Compound & Symmetry & System & Functional & Remark & Result \\
\hline
1L BiOBr on an Os(10$\bar{1}$0) electrode & - & - & ML-r²SCAN+rVV10 & - & unrelaxed work of adhesion 0.64 J/m² \\
amorphous 41.5Al$_{2}$O$_{3}$·44.4SiO$_{2}$·6.7Ta$_{2}$O$_{5}$·7.4TiO$_{2}$ & - & - & an ML model of a learned potential & - & density (d) 3.17 g/cm^3 \\
chalcopyrite AgGaTe$_{2}$(101) covered by tetragonal Sn(100) & - & - & ML-r²SCAN+rVV10 & this method failed a lab check & work of separation 0.56 J/m² \\
hexagonal ZrB$_{2}$(10$\bar{1}$1) on a tetragonal MgF$_{2}$(110) substrate & - & - & ML-r²SCAN+rVV10 with HSE06 band edges & this method failed a lab check & Schottky barrier height for electrons 2.55 eV \\
amorphous Pt72Ti24Nb4 oxide & - & - & ML-r²SCAN & a learned potential made the glass & static relative permittivity ε$_{r}$ 17.0 \\
film of VSi$_{2}$ on ZnO(10$\bar{1}$0) & - & - & ML-r²SCAN & - & specific interface energy γ$_{i}$ 1.37 J/m² \\
Cr(110) on GeO2(101) (rutile structure) & - & - & ML-r²SCAN+rVV10 with HSE06 band edges & - & Schottky barrier height for electrons 0.40 eV \\
1L TiS$_{3}$ on an Al(111) electrode & - & - & ML-r²SCAN+rVV10 & - & unrelaxed work of adhesion 1.41 J/m² \\
AlAs/GaAs0.5625P0.4375 on Ge(110) & - & - & ML-HSE06 with spin–orbit coupling & this method failed a lab check & valence band step from the second layer to the first layer -0.44 eV \\
Ge$_{3}$O$_{4}$ & P2$_{1}$/c & vanadium dopant on a germanium site & an ML model of the study of a defect (r²SCAN+rVV10, against HSE06's band edges) & further charges may be stable & E$_{form}$ (mid-gap Fermi level, growth conditions favoring the defect) 0.93 eV \\
Cd3Mg6(B3O10)(BO3)2F & P63/m & - & ML-r²SCAN & - & CBM effective mass 0.53 m₀ \\
In$_{0.4375}$Al$_{0.5625}$As$_{0.75}$Sb$_{0.25}$–Mg$_{0.3125}$Cd$_{0.6875}$S heterointerface, strained to In$_{0.25}$Al$_{0.75}$As (001) & - & - & ML-HSE06 with spin–orbit coupling & this method failed a lab check & valence band step from the second layer to the first layer 1.89 eV \\